Machine-learning estimates, not calculations

rock-salt MgO, C_O-Te_O pair by ML-HSE06 (remark: shallow levels aren't counted) → depth of the +6/+4 level below the CBM 5.8 eV
germanium, Cl interstitial beside a B_Ge substitution by surrogate HSE06 → pair binding energy for a Fermi level at the valence band's top 0.67 eV
silicon, Cl atom at an interstitial site beside a C interstitial by estimated HSE06 → binding energy, neutral complex from neutral partners 2.21 eV
4H-SiC (P63mc), nearest-neighbour pair of the Sc-on-Si substitution and the Mn interstitial by estimated HSE06 → binding energy (positive if they attract) (Sc_Si(-1) + Mn_i(+2) → Sc_Si–Mn_i(+1)) 1.65 eV
rutile (TiO2), 1NN complex of the V_Ti defect with Na at a site normally held by Ti by estimated HSE06 → binding energy of the -3 complex 0.41 eV
polar orthorhombic HfO2, P replacing a Hf atom beside an In_Hf substitution by surrogate HSE06 → charge-conserving binding energy for In_Hf(-1) + P_Hf(+1) → In_Hf–P_Hf(0) 0.45 eV
ZrO2 (P42/nmc), Hf migration by the vacancy mechanism, tetragonal, on Zr's site, paired with a vacancy of Zr, charge -4 by ML-predicted r2SCAN → energy barrier for diffusion (excluding formation) 3.2 eV
wurtzite GaN, Zr on interstitial sites, q = +4 by ML-estimated r2SCAN → migration barrier 1.71 eV